Surrogate-model predictions

Within surrogate HSE06, Te on O's site next to interstitial Cu in α-quartz SiO2 is found to have a binding energy with pair and constituents neutral of 1.2 eV.